compound  space group  functional  vibrational Helmholtz energy A_vib at 50 K [meV per atom]
Th8Fe7CoAs8C8  No. 129  ML-DFT (r2SCAN)  45.7
Na2Y2Se3S  No. 5  ML-DFT (r2SCAN)  27.1
Cr2WZnO6  No. 1  ML-r2SCAN+U  69.8
Pr2Se4O11  No. 15  ML-DFT (r2SCAN)  64.1
Sr2PoSe  No. 166  ML-r2SCAN+rVV10  17.1
FeMnNbO6  No. 9  ML-r2SCAN+U  72.5
Cs4BeH6  P41212  ML-r2SCAN+rVV10  91.6
DyHfAs  I4/mmm  ML-DFT (r2SCAN)  23.4
TaIrS4  Pmn21  ML-r2SCAN+rVV10  46.1
Cu2CdGeOSe3  P-1  ML-r2SCAN+rVV10  31.9
Rb2MnAs2  No. 72  ML-DFT (r2SCAN)  19.3
Sc2Ni2Ga  R-3  ML-DFT (r2SCAN)  31.0
Ca4SbAsO  I4mm  ML-DFT (r2SCAN)  33.6
Cs3LiEr4Ni4Te12  No. 19  ML-r2SCAN+rVV10  19.1
Y2PtZrO6  No. 8  ML-DFT (r2SCAN)  61.1
MgBeTe2  No. 33  ML-DFT (r2SCAN)  38.7
Sr3Si2As4  No. 15  ML-DFT (r2SCAN)  31.4
Co3Ga2Nb  No. 65  ML-DFT (r2SCAN)  35.2
MoRu7  No. 187  ML-DFT (r2SCAN)  36.1
NiB2  No. 191  ML-DFT (r2SCAN)  87.4
LiGaCl4 (lithium tetrachlorogallate)  No. 14  ML-DFT (r2SCAN)  32.0
BiMnWO6  No. 9  ML-r2SCAN+U  63.5
LaY3S6  P21/m  ML-DFT (r2SCAN)  35.1
Zr5GeTe4  No. 87  ML-DFT (r2SCAN)  25.4